Within ML-r2SCAN+U, CoCuRbO2 [P2/c] is found to have an electron band mass of 4 m_0. CeLi2Rb2O4 [P-42m] was studied in ML-r2SCAN meta-GGA, where its electron band mass equals 38 m_0. NaIF6 [C2/m] was studied in ML-r2SCAN meta-GGA, where its electron band mass equals 3 m_0. AgZn2InO4 [Pmmn] was studied in ML-r2SCAN meta-GGA, where its electron band mass equals 0.26 m_0. Sr5V3O12Br [P63/m] was studied in ML-r2SCAN meta-GGA, where its electron band mass equals 18 m_0. Within ML-r2SCAN+rVV10, NNa4(NaF)7F [P21/c] is found to have an electron band mass of 0.5 m_0. SnNaCsTe3 [R-3] was studied in ML-r2SCAN+rVV10, where its electron band mass equals 0.7 m_0. Within ML-r2SCAN meta-GGA, Ga6LuBa3AsO16 [P-1] is found to have an electron band mass of 0.4 m_0. Within ML-r2SCAN meta-GGA, NbTaSrBaN2O4 [C2/c] is found to have an electron band mass of 0.5 m_0. Within ML-r2SCAN+rVV10, CsPRuCl11 [R-3c] is found to have an electron band mass of 13 m_0. AuRbCsH3 [P6_3/mmc] was studied in ML-r2SCAN meta-GGA, where its electron band mass equals 0.6 m_0. Sc2Ba3P4 [Pnma] was studied in ML-r2SCAN meta-GGA, where its electron band mass equals 1.7 m_0. Cd2CaCs3F9 [P-3m1] was studied in ML-r2SCAN meta-GGA, where its electron band mass equals 0.5 m_0. C12H26Cl4V2O2Pt [P-1] was studied in ML-r2SCAN+rVV10, where its electron band mass equals 28 m_0. Within ML-r2SCAN+U, Cu2MnYO6 [P21/c] is found to have an electron band mass of 3 m_0. Within ML-r2SCAN+rVV10, AgCaSCl [Pnma] is found to have an electron band mass of 0.4 m_0. Within ML-r2SCAN meta-GGA, NaAgC2 [P-3c1] is found to have an electron band mass of 0.4 m_0. Within ML-r2SCAN+rVV10, Hg5RbBr11 [C2/m] is found to have an electron band mass of 0.4 m_0. Within ML-r2SCAN meta-GGA, NbTi8GaCa10Si10O50 [P-1] is found to have an electron band mass of 3 m_0. TlAlNb6Ba15O36 [R3] was studied in ML-r2SCAN+U, where its electron band mass equals 7 m_0. Within ML-r2SCAN meta-GGA, SrNbO2N [I4/mcm] is found to have an electron band mass of 0.4 m_0. Within ML-r2SCAN+rVV10, C4H8CdBr2N8 [P2_1/c] is found to have an electron band mass of 1.5 m_0. Ba3CdSb2O9 [P-3m1] was studied in ML-r2SCAN meta-GGA, where its electron band mass equals 0.20 m_0. Within ML-r2SCAN+rVV10, VRbH2Cl8 [P-1] is found to have an electron band mass of 5 m_0. Within ML-r2SCAN+rVV10, SnAlKSb2 [P3m1] is found to have an electron band mass of 0.26 m_0. Within ML-r2SCAN+U, LiPIrO4 [Pnma] is found to have an electron band mass of 3 m_0. Ba3NCl3 [P-1] was studied in ML-r2SCAN+rVV10, where its electron band mass equals 0.8 m_0. CoMgO2 [P4/mmm] was studied in ML-r2SCAN+U, where its electron band mass equals 8 m_0. Within ML-r2SCAN+rVV10, C10H16F2N4O8 [P-1] is found to have an electron band mass of 10 m_0. Al3SmSrO7 [C2/m] was studied in ML-r2SCAN meta-GGA, where its electron band mass equals 0.5 m_0. Within ML-r2SCAN+rVV10, InTlRbCsCl8 [P2_1] is found to have an electron band mass of 1.2 m_0. ZnGe2VO6 [P2_1/c] was studied in ML-r2SCAN+U, where its electron band mass equals 0.4 m_0.